Calculated results with some random noise added

When interstitial Co diffusion in HfO2 [P21/c] (monoclinic, charge +2, unpaired electrons: 1) is calculated with approximate r2SCAN (remark: If the spin changes on the way, to 3 unpaired electrons, the barrier in r2SCAN could be as low as 3.10 eV; If the spin changes on the way, to 3 unpaired electrons, the barrier in HSE06 could be as low as 2.89 eV), the migration energy (along [1 0 1]) is 3.48 eV.

We ran approximate r2SCAN on F(O) diffusing via V(O) carrying total charge +1 in wurtzite ZnO and found that its hopping barrier for long-range diffusion (within the (0 0 1) plane) is 2.37 eV.

We ran approximate r2SCAN on Sn interstitial, q = +4 in LiTaO3 [R3c] (rhombohedral) (remark: In r2SCAN the search met a form with two or more host atoms on other elements' sites, 2.0 eV under the path's top) and found that its hopping barrier for long-range diffusion (in all three dimensions) is 3.86 eV.

When mobile interstitial Ag carrying total charge +2 in rutile TiO2 (unpaired electrons: 1) is calculated with approximate r2SCAN (remark: The test that the top is a first-order saddle didn't settle), the migration barrier (along [0 0 1]) is 0.77 eV.

We ran approximate r2SCAN on interstitially diffusing As with charge -1 in orthorhombic Si2N2O and found that its migration barrier (along [0 0 1]) is 0.73 eV.

We ran approximate r2SCAN on interstitial Al diffusion in SiC [P63mc] (4H, charge +3) and found that its migration barrier (within the (0 0 1) plane) is 2.35 eV.

We ran approximate r2SCAN on interstitial C with charge 0 in MoS2 (bulk 2H) and found that its activation energy for migration (within the (0 0 1) plane) is 1.95 eV.

When the +2 state of the interstitial Cu atom in La2O3 [P-3m1] (hexagonal, unpaired electrons: 1) is calculated with approximate r2SCAN (remark: The lowest form's or the saddle's largest moves, in the smaller cell and then in HSE06, add up to over 0.8 Å, so HSE06's value is less sure), the diffusion barrier (within the (0 0 1) plane) is 0.81 eV.

We ran approximate r2SCAN on Sb atom at an interstitial site in the +3 charge state in SnO2 [P42/mnm] (rutile) and found that its migration barrier (along [1 -1 0]) is 1.54 eV.

When vacancy-mediated Ge diffusion in Al [Fm-3m] (fcc, on Al's site, paired with a vacancy of Al) is calculated with approximate r2SCAN, the migration barrier (in all three dimensions) is 0.6 eV.

When Pd in interstitial configuration in charge state +2 in cubic BN (unpaired electrons: 2) is calculated with approximate HSE06 (remark: If the spin changes on the way, to 0 unpaired electrons, the barrier in r2SCAN could be as low as 2.29 eV; In HSE06 the form with 0 unpaired electrons is 0.10 eV lower, and its own barrier is 2.36 eV), the migration enthalpy (in all three dimensions) is 2.32 eV.

We ran approximate HSE06 on He interstitial in charge state 0 in InGaAs2 [P-4m2] (ordered zinc-blende) and found that its hopping barrier for long-range diffusion (within the (0 0 1) plane) is 0.55 eV.